Surrogate-model predictions

Within ML-predicted HSE06, the Al_Ga-Cr_i complex in crystalline InGaZnO4, with Ga and Zn ordered in rows is found to have a pair binding energy at total charge +3 of 0.09 eV.

The N_C-O_i pair in diamond was studied in surrogate HSE06, where its reaction energy gain for N_C(-1) + O_i(0) → N_C–O_i(-1) equals 4.77 eV.

Within estimated HSE06, the nearest-neighbour configuration of Sn at a site normally held by Zr and Ca substituting for Zr in monoclinic ZrO2 (P21/c) is found to have a charge-neutral pair binding energy of 0.41 eV.

Within ML-HSE06, a nearest-neighbor pair of a silicon atom occupying a hafnium site and substitutional scandium on the hafnium sublattice in monoclinic HfO2 is found to have a neutral binding energy of 0.68 eV.

Within ML-HSE06, a complex of B on the Si site and a N_i interstitial in 4H-SiC (P63mc) is found to have a binding energy in the neutral charge state of 2.94 eV.

A Cu atom at an interstitial site beside a C_i interstitial in CuAu-I ordered InGaAs2 (P-4m2) (an ordered alloy) was studied in ML-estimated HSE06, where its binding energy (attraction positive) for C_i(0) + Cu_i(+1) → C_i–Cu_i(+1) equals 0.51 eV.

Within ML-predicted HSE06, a single F atom replacing O immediately neighbouring Ta substituting for Ti in anatase TiO2 is found to have a binding energy evaluated at mid-gap of -0.26 eV.

The nearest-neighbour configuration of the Mo_Al substitutional defect and one Zr atom in place of a host Al atom in α-Al2O3 was studied in ML-HSE06, where its pair binding energy at total charge 0 equals 1.27 eV.

A nearest-neighbor pair of Sn in place of one Si atom and substitutional I on the N sublattice in beta-Si3N4 (P63/m) was studied in ML-predicted HSE06, where its complex binding energy with E_F at the valence band's top equals 0.07 eV.

Si on the Hf sublattice as a nearest neighbour of Re at a site normally held by Hf in Hf0.5Zr0.5O2 in hafnia's polar orthorhombic form, with Hf and Zr in alternate (001) planes was studied in surrogate HSE06, where its E_B (neutral) equals 0.11 eV.

La replacing an In atom next to a Re atom occupying an In site in zinc-blende InP was studied in surrogate HSE06, where its equilibrium binding energy at mid-gap equals 0.17 eV.

Within surrogate HSE06, a nearest-neighbor pair of the O vacancy and an In atom occupying a La site in hexagonal La2O3 (P-3m1) is found to have a binding energy (positive if they attract) (In_La(-2) + v_O(0) → In_La–v_O(-2)) of 0.69 eV.

Within ML-predicted HSE06, Re on Ga's site next to Sn on Ga's site in zinc-blende GaAs is found to have a fixed-charge binding energy (q = +2) of -0.2 eV.

Within ML-HSE06, In substituting for Si beside Be on the Si site in silicon is found to have an energy gain upon Be_Si(-2) + In_Si(0) + h⁺ → Be_Si–In_Si(-1) of 1.01 eV.

Within estimated HSE06, one I atom in place of a host N atom and the Te_O substitutional defect side by side in Si2N2O (Cmc21) is found to have a binding energy when E_F lies at the valence band's top of -1.25 eV.

Within surrogate HSE06, Ca on Ga's site next to Sb on Ga's site in wurtzite GaN is found to have a binding energy, neutral complex from neutral partners of 3.64 eV.